Estimates, from a fitted model

In Na2In2SnSe6 the ML-estimated energy gap is 2.0 electronvolts at room temperature. In BaAg2SnS3.92O0.08 the ML-estimated energy gap is 2.1 electronvolts at room temperature. In Zn2CdP2H24O20 the ML-estimated energy gap is 4.5 electronvolts at room temperature. In Rb2SrO2 the ML-estimated energy gap is 3.7 electronvolts at room temperature. In Ga0.94Al0.06As the ML-estimated energy gap is 1.5 electronvolts at room temperature. In CdZr0.94Ca0.06O3 the ML-estimated energy gap is 4.1 electronvolts at room temperature. In K3GaP2 the ML-estimated energy gap is 0.50 electronvolts at room temperature. In B3Br3O13Sr10 the ML-estimated energy gap is 7.3 electronvolts at room temperature. In Y3NiAlSe7 the ML-estimated energy gap is 1.0 electronvolts at room temperature. In BaCd2O3 the ML-estimated energy gap is 2.9 electronvolts at room temperature. In Ag4(SeO4)Te the ML-estimated energy gap is 1.6 electronvolts at room temperature. In R-3m Bi2Te0.43S2.57 the ML-estimated energy gap is 0.59 electronvolts at room temperature. In NaBiSe1.8S0.2 the ML-estimated energy gap is 0.70 electronvolts at room temperature. In Ge0.08Pb0.92O2 the ML-estimated energy gap is 1.5 electronvolts at room temperature. In Cs2K2ZnSn2Cl10 the ML-estimated energy gap is 4.1 electronvolts at room temperature. In I-43d Eu3Ag2Ge2Te8 the ML-estimated energy gap is 0.67 electronvolts at room temperature.